Surrogate-model predictions

Calculations on La on Hf's site next to interstitial vanadium (V, which isn't a vacancy) in HfO2 (Pca21) with estimated hybrid DFT (HSE06) (remark: shallow levels aren't counted) yield an E_c − ε(0/−1) of 1.73 eV.
With ML-hybrid DFT (HSE06), we obtain for a Ta_La-Hᵢ pair in rhombohedral LaAlO₃ (remark: shallow levels aren't counted) an E_c − ε(+3/+1) of 1.61 eV.
Calculations on a V_Ga-Nᵢ pair in wurtzite GaN (P6₃mc) with ML-estimated hybrid DFT (HSE06) (remark: shallow levels aren't counted) yield an E_c − ε(+1/0) of 2.12 eV.
With estimated hybrid DFT (HSE06), we obtain for a Si_O-Sr_Al pair in α-Al₂O₃ (remark: shallow levels aren't counted) an E_c − ε(+5/+3) of 5.88 eV.